ML estimates for materials that may not exist (not calculations):

compound, theory, Schottky barrier Φ_n [eV]
Ir(111) on MgWO4(−111) (wolframite structure), ML-r²SCAN+rVV10 with HSE06 band edges, 1.3
Bi(0001) on Sr2TiO4(001) (K2NiF4 structure), ML-r²SCAN+rVV10 with HSE06 band edges, 2.1
Fe(110) on BeO(10−10) (wurtzite structure), ML-r²SCAN+rVV10 with HSE06 band edges, 5.1
Ni (111)/Ta₂O₅ (100) (B-type pentoxide structure), ML-r²SCAN+rVV10 with HSE06 band edges, 0.9
W (110)/LaGaO₃ (120) (orthorhombic perovskite structure), ML-r²SCAN+rVV10 with HSE06 band edges, 2.0
Co (0001)/CeO₂ (110) (fluorite structure), ML-r²SCAN+rVV10 with HSE06 band edges, 0.8
Be(0001) on CaO(001) (rock salt structure), ML-r²SCAN+rVV10 with HSE06 band edges, 3.7
Ca (001)/Nb₂O₅ (110) (B-type pentoxide structure), ML-r²SCAN+rVV10 with HSE06 band edges, 0.2
Ir (001)/CaTiO₃ (001) (orthorhombic perovskite structure), ML-r²SCAN+rVV10 with HSE06 band edges, 0.6
Bi (0001)/ZrO₂ (111) (baddeleyite structure), ML-r²SCAN+rVV10 with HSE06 band edges, 1.4
CuPd (110)/KBr (001) (rock salt structure), ML-r²SCAN+rVV10 with HSE06 band edges, 2.4
Bi (0001)/Y₂SiO₅ (−111) (X2 oxyorthosilicate structure), ML-r²SCAN+rVV10 with HSE06 band edges, 3.3
K (110)/BaO-terminated BaSnO₃ (001) (cubic perovskite structure), ML-r²SCAN+rVV10 with HSE06 band edges, -0.6
CoAl(110) on LiGaO2(010) (β-NaFeO2 structure), ML-r²SCAN+rVV10 with HSE06 band edges, 1.3
Cu (001)/Cu₂O (111) (cuprite structure), ML-r²SCAN+rVV10 with HSE06 band edges, 1.0
Rh(111) on ZnAl2O4(001) (spinel structure), ML-r²SCAN+rVV10 with HSE06 band edges, 3.0
Bi (0001)/MgGa₂O₄ (001) (spinel structure), ML-r²SCAN+rVV10 with HSE06 band edges, 1.6
Na (110)/AlN (11−20) (wurtzite structure), ML-r²SCAN+rVV10 with HSE06 band edges, 2.3
Au (001)/BaWO₄ (001) (scheelite structure), ML-r²SCAN+rVV10 with HSE06 band edges, 2.8
Ca (001)/Sc₂Si₂O₇ (110) (thortveitite structure), ML-r²SCAN+rVV10 with HSE06 band edges, 1.0
CuAu (101)/AlF₃ (01−12) (rhombohedral trifluoride structure), ML-r²SCAN+rVV10 with HSE06 band edges, 2.2
Ag(111) on SiC(11−20) (4H structure), ML-r²SCAN+rVV10 with HSE06 band edges, 1.5
In (101)/PbO (001) (litharge structure), ML-r²SCAN+rVV10 with HSE06 band edges, 0.7
Cu (111)/LaScO₃ (010) (orthorhombic perovskite structure), ML-r²SCAN+rVV10 with HSE06 band edges, 3.3